Output of a DFT surrogate for known or invented materials (not first-principles results)

[ML-r2SCAN] Mg5Rh2 in P6_3/mmc: ωp = 3.99 eV
[ML-r2SCAN+U] AgNiPd2O6 in C2/m (remark: without LO-TO splitting): highest optical phonon frequency at Γ = 604 cm-1
[ML-r2SCAN+rVV10 with HSE06 band edges] Pd(111)–antimonene monolayer interface (remark: this method failed a lab check): barrier height ΦBn = 1.01 eV
[ML-r2SCAN] Sr2MgO2Br2(112) in I4/mmm, from the bulk band edges: ionization potential = 4.65 eV
[ML-r2SCAN with HSE06 band edges] V3Sb on N-terminated diamond(001) (remark: this method failed a lab check): barrier height ΦBn = 3.30 eV
[an ML model of a dielectric-dependent hybrid + spin-orbit coupling] SrZrO3/AgSbO3 on NaTa0.75Nb0.25O3(001) (remark: this method failed a lab check): band offset CBM(AgSbO3) − CBM(SrZrO3) = -3.78 eV
[ML-r2SCAN] K2NaScI6 in P2_1/c: shear modulus = 6.7 GPa
[ML-r2SCAN] Re2Si15Ge5W8 in Immm: bulk modulus = 229 GPa